Machine-learning estimates, not calculations

Within surrogate r²SCAN+rVV10, P6/mmm LaZn5(0001) on Fm-3m CaTe(100) (remark: this method failed a lab check: work of separation) is found to have a work of interfacial separation of 0.87 J m-2.
a NbTe$_2$ (20$\bar{1}$)/Pt$_6$Si$_5$ (001) stack was studied in surrogate r²SCAN+rVV10, where its work of interfacial separation equals 1.42 J m-2.
Pm-3n V3Ge(111) on R-3m RbLuO2(0001) was studied in surrogate r²SCAN+rVV10 (remark: this method failed a lab check: work of separation), where its work of interfacial separation equals 0.42 J m-2.
Within surrogate r²SCAN+rVV10, Pm-3m Ba3SnO(110) on Pnnm RuAs2(010) (remark: this method failed a lab check: work of separation) is found to have a work of interfacial separation of 1.14 J m-2.
a HfB$_2$ (0001)/Sb$_2$Te$_3$ (0001) stack was studied in surrogate r²SCAN+rVV10 (remark: this method failed a lab check: work of separation), where its work of interfacial separation equals 2.12 J m-2.
Within surrogate r²SCAN+rVV10, a Ba$_2$PbO$_4$ (112)/ZrS$_2$ (0001) stack is found to have a work of interfacial separation of 0.34 J m-2.
Within surrogate r²SCAN+rVV10, a TaN (11$\bar{2}$0) [P$\bar{6}$m2]/Ho (10$\bar{1}$0) stack is found to have a work of interfacial separation of 3.41 J m-2.
a TaRu (110)/δ-NbN (100) stack was studied in surrogate r²SCAN+rVV10, where its work of interfacial separation equals 3.42 J m-2.
Within surrogate r²SCAN+rVV10, a HfMo$_2$ (110)/ThTe (110) stack is found to have a work of interfacial separation of 3.05 J m-2.
a Hf$_3$AlN (001)/W$_5$Si$_3$ (101) stack was studied in surrogate r²SCAN+rVV10, where its work of interfacial separation equals 4.37 J m-2.
a BaAg$_2$ (112)/Pa (101) stack was studied in surrogate r²SCAN+rVV10, where its work of interfacial separation equals 2.02 J m-2.
a NbSe$_2$ (0001)/Ni$_3$Se$_2$ (10$\bar{1}$1) stack was studied in surrogate r²SCAN+rVV10, where its work of interfacial separation equals 0.69 J m-2.
Within surrogate r²SCAN+rVV10, a PtCoO$_2$ (11$\bar{2}$0)/hexagonal Co (10$\bar{1}$0) stack is found to have a work of interfacial separation of 2.89 J m-2.
a NbB$_2$ (10$\bar{1}$1)/Mg (10$\bar{1}$0) stack was studied in surrogate r²SCAN+rVV10, where its work of interfacial separation equals 1.96 J m-2.
a CaAgAs (10$\bar{1}$0)/K$_2$HgO$_2$ (110) stack was studied in surrogate r²SCAN+rVV10, where its work of interfacial separation equals 0.95 J m-2.
Within surrogate r²SCAN+rVV10, a Nb$_2$Se$_3$ (10$\bar{1}$)/Au (110) stack is found to have a work of interfacial separation of 1.01 J m-2.
Within surrogate r²SCAN+rVV10, Pm-3m LaMg(100) on Cmc21 Cs2S3(110) (remark: this method failed a lab check: work of separation) is found to have a work of interfacial separation of 2.17 J m-2.
Within surrogate r²SCAN+rVV10, a WSi$_2$ (101)/ZrSi$_2$ (021) stack is found to have a work of interfacial separation of 2.78 J m-2.
Within surrogate r²SCAN+rVV10, a NdGaO$_3$ (001)/SrCN$_2$ (01$\bar{1}$2) stack is found to have a work of interfacial separation of 1.47 J m-2.
Within surrogate r²SCAN+rVV10, a cubic PbTiO$_3$ (110)/AgAuF$_4$ (100) stack is found to have a work of interfacial separation of 0.72 J m-2.
a Nb$_2$B$_3$ (010)/CrGeTe$_3$ (0001) stack was studied in surrogate r²SCAN+rVV10 (remark: this method failed a lab check: work of separation), where its work of interfacial separation equals 2.01 J m-2.
a HfRu (100)/WSe$_2$ (0001) stack was studied in surrogate r²SCAN+rVV10 (remark: this method failed a lab check: work of separation), where its work of interfacial separation equals 1.51 J m-2.
a CoSi (100)/ZrIr$_3$ (100) stack was studied in surrogate r²SCAN+rVV10, where its work of interfacial separation equals 4.63 J m-2.
Within surrogate r²SCAN+rVV10, a Zr$_5$Te$_6$ (11$\bar{2}$0)/ThRh$_3$ (110) stack is found to have a work of interfacial separation of 3.54 J m-2.
Pm-3m HoTl(110) on R-3c LaAlO3(11-20) was studied in surrogate r²SCAN+rVV10 (remark: this method failed a lab check: work of separation), where its work of interfacial separation equals 2.05 J m-2.
Fm-3m Ni(111) on I4/mmm La2BiO2(103) was studied in surrogate r²SCAN+rVV10, where its work of interfacial separation equals 1.79 J m-2.
a Ni$_3$P (101)/TlAgTe (001) stack was studied in surrogate r²SCAN+rVV10 (remark: this method failed a lab check: work of separation), where its work of interfacial separation equals 1.63 J m-2.
Within surrogate r²SCAN+rVV10, a RhSi (111)/NbP (001) stack is found to have a work of interfacial separation of 4.5 J m-2.
Within surrogate r²SCAN+rVV10, P63/mmc Cd(0001) on I4/mcm CuAl2(211) is found to have a work of interfacial separation of 1.37 J m-2.
Within surrogate r²SCAN+rVV10, a PdAs$_2$ (100)/TbAs (100) stack is found to have a work of interfacial separation of 1.31 J m-2.
a BaSnO$_3$ (110)/CuInSe$_2$ (103) stack was studied in surrogate r²SCAN+rVV10, where its work of interfacial separation equals 1 J m-2.
an Ag (100)/HfSe$_2$ (0001) stack was studied in surrogate r²SCAN+rVV10 (remark: this method failed a lab check: work of separation), where its work of interfacial separation equals 0.78 J m-2.